Machine-learning estimates, not calculations

wurtzite GaN [P63mc], C on N's site next to Ti on Ga's site | ML-HSE06 | fixed-charge binding energy (q = +1) 0.07 eV
β-Ga2O3, Mo on Ga's site next to interstitial N | ML-predicted HSE06 | binding energy (positive if they attract) (Mo_Ga(+2) + N_i(+1) → Mo_Ga–N_i(+3)) -0.62 eV
silicon, Al_Si-Mn_i pair | ML-HSE06 | charge-neutral pair binding energy 1.69 eV
Ge, +3 state of interstitial Co atoms, diamond-cubic | surrogate r2SCAN | energy barrier for diffusion (excluding formation) 0.65 eV
SiGe, ordered as zinc blende (the real alloy is random), Au on Si's site next to W on Si's site | estimated HSE06 (remark: shallow levels aren't counted) | ε(0/-1) − E_V 0.75 eV
ZrO2, Hf atom at an interstitial site in the +4 charge state, tetragonal | ML-estimated r2SCAN | rate-limiting migration barrier 2.56 eV
zinc-blende ZnSe [F-43m], In on Zn's site next to Mo on Zn's site | ML-estimated HSE06 (remark: shallow levels aren't counted) | transition level above valence band (+2/+1) 0.97 eV
rhombohedral perovskite LaAlO3, F on O's site next to Lu on Al's site | ML-HSE06 | pair binding energy (F_O(+1) + Lu_Al(0) → F_O–Lu_Al(+1)) 0.18 eV
zircon, ZrSiO4, nearest-neighbour configuration of Br occupying one O site and Zn substituting for Si | ML-predicted HSE06 | binding energy (positive if they attract) (Br_O(+1) + Zn_Si(-1) → Br_O–Zn_Si(0)) 1.63 eV
α-quartz SiO2 [P3221], Sn atom occupying a Si site beside Re in place of one Si atom | ML-predicted HSE06 (remark: shallow levels aren't counted) | charge transition level (+1/0) below the conduction band minimum 3.62 eV
2H-WSe2 [P63/mmc], Ca_W-Hf_W pair | surrogate HSE06 (remark: shallow levels aren't counted) | 0/-1 level relative to the VBM 0.24 eV
bixbyite In2O3 [Ia-3], substitutional Hf on the In site directly beside Be occupying one In site | surrogate HSE06 | neutral binding energy 1.99 eV
zinc-blende GaAs, As on Ga's site next to W on Ga's site | ML-predicted HSE06 (remark: shallow levels aren't counted) | transition level for +2/+1 relative to the VBM 0.51 eV
bulk 2H-WS2, Si at a site normally held by S and one Ti atom in place of a host W atom side by side | estimated HSE06 | binding energy (positive if they attract) (between neutral defects) 0.51 eV
β-Si3N4 [P63/m], complex of substitutional sulfur on the nitrogen sublattice and silicon on the nitrogen site | estimated HSE06 | complex binding energy, S_N(+1) + Si_N(+1) → S_N–Si_N(+2) -0.42 eV
zinc-blende InP [F-43m], Se at a site normally held by P immediately neighbouring As occupying one In site | estimated HSE06 (remark: shallow levels aren't counted) | transition level for +2/+1 relative to the VBM 0.02 eV
3C-SiC, I on Si's site next to a vacancy of C | ML-predicted HSE06 | fixed-charge binding energy for I_Si(+1) + v_C(+1) → I_Si–v_C(+2) 2.62 eV
CaF2 [Fm-3m], tin migration by the interstitial mechanism, fluorite-type, charge 0 | surrogate r2SCAN | migration barrier 0.81 eV
La2O3 [P-3m1], 0 state of Ta_int, hexagonal | ML-r2SCAN | long-range migration barrier 1.36 eV
alpha-Al2O3 [R-3c], complex of Na on the Al sublattice and the Si_Al substitutional defect at nearest-neighbour separation | ML-predicted HSE06 | equilibrium binding energy at the valence band's top -0.12 eV
crystalline InGaZnO4, with Ga and Zn ordered in rows, Ca_In-V_Ga complex | ML-predicted HSE06 (remark: shallow levels aren't counted) | position of the -3/-4 level above the VBM 2.14 eV
C [Fd-3m], Pd_C + V_C complex in the -1 charge state, diamond-cubic | surrogate r2SCAN | migration enthalpy 8.06 eV
monoclinic HfO2, W-on-Hf substitution adjacent to the Nb_Hf substitutional defect | ML-predicted HSE06 | binding energy (positive if they attract) (Fermi level at the conduction band's bottom) -0.42 eV
wurtzite AlN [P63mc, no. 186], vanadium in an interstitial position next to a substitutional rhenium impurity at the aluminum site | ML-HSE06 (remark: shallow levels aren't counted) | (+3/+2) level's depth below the conduction band minimum 3.82 eV
HfZrO4 [Pc], substitutional Ti on the Hf site as a nearest neighbour of In at a site normally held by Hf, an ordered alloy | ML-predicted HSE06 | binding energy (positive if they attract) (In_Hf(-1) + Ti_Hf(-2) → In_Hf–Ti_Hf(-3)) -0.24 eV
hafnon, HfSiO4, As on O's site next to P on Si's site | ML-predicted HSE06 | binding energy (positive if they attract) (between neutral defects) 4.92 eV
rutile TiO2, one Lu atom in place of a host Ti atom and the Sc-on-Ti substitution side by side | ML-predicted HSE06 (remark: shallow levels aren't counted) | energy of the 0/-2 transition above the valence band top 0.58 eV
rutile SnO2 [P42/mnm], Ti-on-Sn substitution next to the Fe interstitial | ML-HSE06 | complex binding energy, Ti_Sn(0) + Fe_i(+3) → Ti_Sn–Fe_i(+3) 0.51 eV
zinc-blende CdTe, N_Te-Ti_Cd complex | estimated HSE06 (remark: shallow levels aren't counted) | +1/0 level, VBM-referenced 1.03 eV
cubic BN, Si on the B sublattice and substitutional F on the N site side by side | ML-estimated HSE06 | binding energy of the pair in charge state -1 3.95 eV
zinc-blende GaSb [F-43m], complex of a single K interstitial and C on the Ga sublattice at nearest-neighbour separation | ML-predicted HSE06 | complex binding energy, C_Ga(-1) + K_i(+1) → C_Ga–K_i(0) 0.67 eV
zinc-blende ZnS, extra S atom between lattice sites with In occupying one Zn site as its nearest neighbour | ML-predicted HSE06 (remark: shallow levels aren't counted) | transition level above valence band (+1/0) 2.66 eV